A fitted model's guesses for materials that may not exist (not calculations):

We ran ML-r2SCAN+rVV10 on Pt$_{2}$CoRe$_{6}$ in Cmmm and found that its modulus of elasticity in shear is 178 GPa. When ReNi$_{4}$Ru$_{5}$Pt$_{6}$ in P6$_{3}$/mmc is calculated with ML-DFT-r2SCAN, the modulus of elasticity in shear is 110 GPa. We ran ML-DFT-r2SCAN on La6V3InIr5Ru2 in I-42d and found that its modulus of elasticity in shear is 27.3 GPa. We ran ML-DFT-r2SCAN on Au$_{8}$Ge$_{3}$Bi$_{3}$ in C2/m and found that its modulus of elasticity in shear is 15.3 GPa.